Surrogate-model predictions

Within surrogate r²SCAN+rVV10, Si<sub>3</sub>Ge(210) (P-4m2) [diamond structure (310)] with a Zr<sub>2</sub>Ni(110) (I4/mcm) overlayer (remark: this method failed a lab check: work of separation) is found to have a work of separation W<sub>sep</sub> of 3.9 J m⁻². YB<sub>2</sub>(10-10) (P6/mmm) with a Pb(100) (Fm-3m) overlayer was studied in surrogate r²SCAN+rVV10, where its work of separation W<sub>sep</sub> equals 2 J m⁻². Within surrogate r²SCAN+rVV10, MoSe<sub>2</sub>(0001) (P6<sub>3</sub>/mmc) with an Ag<sub>2</sub>F(01-11) (P-3m1) overlayer (remark: this method failed a lab check: work of separation) is found to have a work of separation W<sub>sep</sub> of 0.7 J m⁻². Within surrogate r²SCAN+rVV10, Sc<sub>2</sub>S<sub>3</sub>(001) (Fddd) with a CuCl(110) (F-43m) overlayer is found to have a work of separation W<sub>sep</sub> of 1 J m⁻². the Pb(001)/AlN(10−10) interface was studied in surrogate r²SCAN+rVV10 (remark: this method failed its lab check), where its work of separation W<sub>sep</sub> equals 0.9 J m⁻². TaBO<sub>4</sub>(110) (I4<sub>1</sub>/amd) with a LiBr(100) (Fm-3m) overlayer was studied in surrogate r²SCAN+rVV10, where its work of separation W<sub>sep</sub> equals 0.5 J m⁻². B<sub>6</sub>P(10-11) (R-3m) with a WC(10-10) (P-6m2) overlayer was studied in surrogate r²SCAN+rVV10 (remark: this method failed a lab check: work of separation), where its work of separation W<sub>sep</sub> equals 3.8 J m⁻². Sc<sub>2</sub>C(01-11) (P-3m1) with a Pt<sub>5</sub>Se<sub>4</sub>(001) (P2<sub>1</sub>/c) overlayer was studied in surrogate r²SCAN+rVV10, where its work of separation W<sub>sep</sub> equals 2.2 J m⁻². Co<sub>2</sub>Si(101) (Pnma) with a Nb<sub>5</sub>B<sub>6</sub>(010) (Cmmm) overlayer was studied in surrogate r²SCAN+rVV10, where its work of separation W<sub>sep</sub> equals 5.2 J m⁻². Within surrogate r²SCAN+rVV10, Pm-3m MgAg(110) on Pnma TiSi(210) is found to have a work of separation W<sub>sep</sub> of 2 J m⁻². MgCl<sub>2</sub>(0001) (P-3m1) with a VTc(110) (Pm-3m) overlayer was studied in surrogate r²SCAN+rVV10 (remark: this method failed a lab check: work of separation), where its work of separation W<sub>sep</sub> equals 0.2 J m⁻². ZnGa<sub>2</sub>O<sub>4</sub>(100) (Fd-3m) with a Ba<sub>3</sub>P<sub>4</sub>(110) (Fdd2) overlayer was studied in surrogate r²SCAN+rVV10, where its work of separation W<sub>sep</sub> equals 1.7 J m⁻².